Estimated by a model fitted to DFT

## Hf0.5Zr0.5O2 in hafnia's polar orthorhombic form, with Hf and Zr in alternate (001) planes, nearest-neighbor pair of substitutional Zr on the Hf sublattice and Ba at a Zr site
ML-predicted HSE06 results
remark: shallow levels aren't counted
location of ε(+1/0) above the valence band edge: 0.74 eV

## SiC in F-43m, Co substituting Si and migrating via a Si vacancy, q = +1, 3C
ML-HSE06 results
energy barrier for diffusion (excluding formation): 6 eV

## wurtzite GaN, lanthanum substituting for gallium paired with a missing gallium atom
ML-predicted HSE06 results
remark: shallow levels aren't counted
ε(-1/-2) above the valence band maximum: 1.98 eV

## Si3N4 in P63/m, As_i in charge state +3, β-phase
ML-estimated HSE06 results
diffusion barrier: 0.34 eV